Estimated by a model fitted to DFT

formula; case; theory; remark; transition level above valence band (+1/0) [eV]
polar orthorhombic HfO2; F substituting for O paired with substitutional Fe on the Hf sublattice; ML-estimated HSE06; shallow levels aren't counted; 1.13